Estimates from a network trained on simulations for known or invented materials (not first-principles results)

## LaLuO3/LaScxIn1−xO3 (x = 0.5) interface, coherently strained to (001)-oriented Ba0.5Pb0.5SnO3
an ML model of a dielectric-dependent hybrid with spin–orbit coupling results
remark: this method failed a lab check
band offset CBM(LaSc0.5In0.5O3) − CBM(LaLuO3): -0.55 eV

## KNbO3/LaAlxGa1−xO3 (x = 0.25) interface, coherently strained to (001)-oriented KTaO3
an ML model of a dielectric-dependent hybrid with spin–orbit coupling results
remark: this method failed a lab check
band offset CBM(LaAl0.25Ga0.75O3) − CBM(KNbO3): 2.69 eV

## SrSn0.25Ti0.75O3/La0.5Bi0.5AlO3 on BiAlO3(001)
an ML model of a dielectric-dependent hybrid with spin–orbit coupling results
remark: this method failed a lab check
band offset CBM(La0.5Bi0.5AlO3) − CBM(SrSn0.25Ti0.75O3): 0.72 eV

## β-(AlxGa1−x)2O3 (x = 0.125)/β-Al0.75In0.5Ga0.75O3 interface, coherently strained to (−201)-oriented β-Al1.5In0.25Ga0.25O3
an ML model of a dielectric-dependent hybrid with spin–orbit coupling results
remark: this method failed a lab check
band offset CBM(β-Al0.75In0.5Ga0.75O3) − CBM(β-Al0.25Ga1.75O3): -0.03 eV

## LaxBi1−xScO3 (x = 0.5)/PbSnO3 interface, coherently strained to (001)-oriented KTaO3
an ML model of a dielectric-dependent hybrid with spin–orbit coupling results
remark: this method failed a lab check
band offset CBM(PbSnO3) − CBM(La0.5Bi0.5ScO3): -1.01 eV

## CaHfO3/LaGaO3 interface, coherently strained to (001)-oriented LSAT
an ML model of a dielectric-dependent hybrid with spin–orbit coupling results
remark: this method failed a lab check
band offset CBM(LaGaO3) − CBM(CaHfO3): -0.69 eV

## Ca0.5Pb0.5TiO3/NaTa0.5Sb0.5O3 on PrLuO3(001)
an ML model of a dielectric-dependent hybrid with spin–orbit coupling results
remark: this method failed a lab check
band offset CBM(NaTa0.5Sb0.5O3) − CBM(Ca0.5Pb0.5TiO3): 0.53 eV

## β-Al1.25Ga0.75O3/β-Al1.5Ga0.5O3 on β-Al0.75Ga1.25O3(010)
an ML model of a dielectric-dependent hybrid with spin–orbit coupling results
remark: this method failed a lab check
band offset CBM(β-Al1.5Ga0.5O3) − CBM(β-Al1.25Ga0.75O3): 0.19 eV